Surrogate-model predictions

When the cubic La(111)/cubic ScAl₃(110) interface is calculated with ML-r²SCAN+rVV10, the work of separation (WoS) is 2.29 J m⁻².

When the tetragonal Ta₃B₂(100)/rhombohedral BaTiF₆(11-20) interface is calculated with ML-r²SCAN+rVV10 (remark: this method failed a lab check: work of separation), the work of separation (WoS) is 1.12 J m⁻².

When the cubic Ir(110)/pyrite-type PdSb₂(110) interface is calculated with ML-r²SCAN+rVV10, the work of separation (WoS) is 3.53 J m⁻².

We ran ML-r²SCAN+rVV10 on the tetragonal HfH₂(101)/tetragonal CoGa₃(111) interface and found that its work of separation (WoS) is 2.29 J m⁻².

We ran ML-r²SCAN+rVV10 on the half-Heusler DyNiSb(110)/orthorhombic CaTiO₃(001) interface and found that its work of separation (WoS) is 1.42 J m⁻².

When P63/mmc Cr2AlC(10-10) on Im-3m Fe(110) is calculated with ML-r²SCAN+rVV10, the work of separation (WoS) is 3.21 J m⁻².

When the cubic HoTl(100)/tetragonal MnIr(110) interface is calculated with ML-r²SCAN+rVV10, the work of separation (WoS) is 3.84 J m⁻².

When the fcc Au(100)/B2 VTc(110) interface is calculated with ML-r²SCAN+rVV10, the work of separation (WoS) is 3.92 J m⁻².